Surrogate-model predictions for possibly hypothetical materials (not first-principles results).

When C₁₅H₁₈O₃S in P2₁, monoclinic is calculated with ML-r2SCAN+rVV10, the distance to the next valence band is 0.00 eV.

When Cs2Ga2O(PO4)2 in P-1 is calculated with ML-DFT-r2SCAN, the distance to the next valence band is 0.01 eV.

When NbAs₂N₃O₆F₁₈ in P-1, triclinic is calculated with ML-r2SCAN+rVV10, the distance to the next valence band is 0.00 eV.

We ran ML-DFT-r2SCAN on Na₄Ca₃H₁₀ in I4/mmm, tetragonal and found that its distance to the next valence band is 0.02 eV.

When Sr₄PdPt₃O₁₂ in C2/c, monoclinic is calculated with ML-DFT-r2SCAN, the distance to the next valence band is 0.00 eV.

When Ba₂LaGaPo₅ in Cmc2₁, orthorhombic is calculated with ML-r2SCAN+rVV10, the distance to the next valence band is 0.00 eV.

When BaY₂WO₇ in P2₁/c, monoclinic is calculated with ML-DFT-r2SCAN, the distance to the next valence band is 0.00 eV.

When C10H11SiINO3 in P21 is calculated with ML-r2SCAN+rVV10, the distance to the next valence band is 0.01 eV.

When Na2HgZrSe4 in P2/m is calculated with ML-DFT-r2SCAN, the distance to the next valence band is 0.11 eV.

When ZrSnO3 in R-3 is calculated with ML-DFT-r2SCAN, the distance to the next valence band is 1.80 eV.

We ran ML-DFT-r2SCAN on Na₂CuPS₄ in I-4, tetragonal and found that its distance to the next valence band is 0.34 eV.

When BaYAgSe₃ in P2₁/m, monoclinic is calculated with ML-r2SCAN+rVV10, the distance to the next valence band is 0.22 eV.

We ran ML-r2SCAN+rVV10 on C₁₇H₁₃CuN₃O₆ in C2, monoclinic and found that its distance to the next valence band is 0.13 eV.

When Cs₉Sr₆U₅Sb₂S₂₆ in P2₁, monoclinic is calculated with ML-r2SCAN+rVV10, the distance to the next valence band is 0.00 eV.

When SnSeS in Pmn21 is calculated with ML-r2SCAN+rVV10, the distance to the next valence band is 0.01 eV.

We ran ML-r2SCAN+rVV10 on NaCs2IrBr6 in P-1 and found that its distance to the next valence band is 0.01 eV.